A fitted model's guesses.

When TiAl(101) on GeO2(101) (rutile structure) is calculated with ML-r²SCAN+rVV10 with HSE06 band edges, the ΦBn is 0.3 eV. When a film of Os (0001) on La-terminated La₂SiO₅ (010) is calculated with ML-r²SCAN+rVV10 with HSE06 band edges, the ΦBn is 2.7 eV. We ran ML-r²SCAN+rVV10 with HSE06 band edges on Ga(010) on LaPO4(010) (monazite structure) and found that its ΦBn is 3.5 eV. When a film of Pd (111) on KBr (110) is calculated with ML-r²SCAN+rVV10 with HSE06 band edges, the ΦBn is 2.5 eV.